{"formula": "AuRh3Y2Br2(112)", "sg": "Pmmm", "xc": "ML-r2SCAN+rVV10", "vacuum work function [eV]": 4.01}
{"formula": "crystalline AgOs/a-HfO2, interfacial oxygen 7 nm⁻²", "xc": "ML-r2SCAN meta-GGA", "remark": "a learned potential made the glass; this method failed a lab check", "EWF [eV]": 5.57}
{"formula": "PdMo3", "sg": "P42/nbc", "xc": "ML-r2SCAN meta-GGA", "modulus of rigidity (G) [GPa]": 94}
{"formula": "CaSnO3/LaSc0.25Lu0.75O3 on La0.5Bi0.5ScO3(001)", "xc": "an ML model of a dielectric-dependent hybrid with spin–orbit coupling", "remark": "this method failed a lab check", "conduction band step from CaSnO3 to LaSc0.25Lu0.75O3 [eV]": 2.97}
{"formula": "Ca12Ga14O33", "sg": "P1", "xc": "ML-r2SCAN meta-GGA", "estimated E_gap [eV]": 3.17}
{"formula": "Y2La4Te3S6", "sg": "P-1", "case": "neutral V(Te), Te-rich", "xc": "ML-r2SCAN meta-GGA", "formation energy [eV]": 3.65}
{"formula": "Al0.125Ga0.875As0.6875Sb0.3125/Al0.4375Ga0.5625As0.0625Sb0.9375 interface, strained to GaSb (001)", "xc": "ML-HSE06 with spin–orbit coupling", "remark": "this method failed a lab check", "valence band step from Al0.4375Ga0.5625As0.0625Sb0.9375 to Al0.125Ga0.875As0.6875Sb0.3125 [eV]": 0.05}
{"formula": "P in hcp Co at 750 K", "xc": "ML-r2SCAN meta-GGA", "segregation free energy at grain boundaries (ΔF_seg) [eV]": -0.77}
{"formula": "Lu2ZrTi3Nb2AsP3", "sg": "P-3m1", "xc": "ML-r2SCAN meta-GGA", "ω_p [eV]": 2.63}
{"formula": "bilayer CoNiTe4", "xc": "ML-r2SCAN+rVV10", "remark": "this method failed a lab check", "ideal work of separation [J/m^2]": 0.713}
{"formula": "AlxGa1−xAs (x = 0.5625)/AlAs interface, strained to GaAs (110)", "xc": "ML-HSE06 with spin–orbit coupling", "remark": "this method failed a lab check", "valence band step from AlAs to Al0.5625Ga0.4375As [eV]": 0.26}
{"formula": "VLi5O4F", "sg": "Cc", "xc": "ML-HSE06 hybrid DFT", "estimated E_gap [eV]": 3.10}
{"formula": "IrY2Si6", "sg": "Pbam", "xc": "ML-r2SCAN meta-GGA", "formation energy from the elements [eV/atom]": -0.64}
{"formula": "La5AsS4", "sg": "C2/m", "xc": "ML-r2SCAN+rVV10", "estimated E_gap [eV]": 0.00}
{"formula": "TiZn2MoF11", "sg": "R-3", "case": "at 300 K", "xc": "ML-r2SCAN meta-GGA", "isotope-pure lattice thermal conductivity (LTC) [W/m·K]": 3.6}
{"formula": "LaYO3/BaxPb1−xZrO3 (x = 0.5) interface, strained to BiIn0.5Y0.5O3 (001)", "xc": "an ML model of a dielectric-dependent hybrid with spin–orbit coupling", "remark": "this method failed a lab check", "valence band step from Ba0.5Pb0.5ZrO3 to LaYO3 [eV]": -0.48}
{"formula": "In0.5Al0.1875Ga0.3125As/AlxGa1−xAs (x = 0.875) interface, strained to GaAs (001)", "xc": "ML-HSE06 with spin–orbit coupling", "remark": "this method failed a lab check", "valence band step from Al0.875Ga0.125As to In0.5Al0.1875Ga0.3125As [eV]": 0.56}
{"formula": "monolayer Bi2Te3 on PdTe2", "xc": "ML-r2SCAN+rVV10 with HSE06 band edges", "remark": "this method failed a lab check", "n-type Schottky barrier height [eV]": -0.37}
{"formula": "NaNpNi2Hg2O8", "sg": "P-1", "xc": "ML-r2SCAN+U", "modulus of rigidity (G) [GPa]": 32.3}
{"formula": "Al(111) on Mo2N(101) (anti-anatase structure)", "xc": "ML-r2SCAN+rVV10", "remark": "this method failed a lab check", "work of separation W_sep [J/m^2]": 3.15}
{"formula": "SnIrMgSc", "sg": "F-43m", "xc": "ML-r2SCAN+rVV10", "lattice contribution to the thermal conductivity at 300 K (directional average, single isotope per element, r2SCAN + BTE) [W/m·K]": 4.4}
{"formula": "AuCu3Ca4", "sg": "Pmm2", "case": "Au hopping between interstitial positions, path: the easiest", "xc": "ML-r2SCAN on a learned potential's paths", "activation energy for migration [eV]": 0.50}
{"formula": "Y(0001) on LaScO3(100) (orthorhombic perovskite structure)", "xc": "ML-r2SCAN+rVV10 with HSE06 band edges", "n-type Schottky barrier height [eV]": 1.21}
{"formula": "AlAu2Mg2", "sg": "P4/mbm", "xc": "ML-r2SCAN meta-GGA", "estimated E_gap [eV]": 0.00}